Estimated by a model fitted to DFT

α-quartz SiO2, C_Si-Sb_Si pair by surrogate HSE06 (remark: shallow levels aren't counted) → +1/-1 level relative to the VBM 4.32 eV
monoclinic HfO2, single Li interstitial directly beside a vacancy on the O sublattice by estimated HSE06 (remark: shallow levels aren't counted) → energy of the +3/+1 transition above the valence band top 3.4 eV
monoclinic ZrO2, first-neighbour pair formed by the Ti_Zr substitutional defect and C substituting for Zr by surrogate HSE06 (remark: shallow levels aren't counted) → +2/+1 ionization level above the VBM 0.52 eV
zinc-blende ZnTe, F on the Te site next to a Ta atom occupying a Zn site by ML-HSE06 (remark: shallow levels aren't counted) → +2/0 thermodynamic level (from VBM) 1.11 eV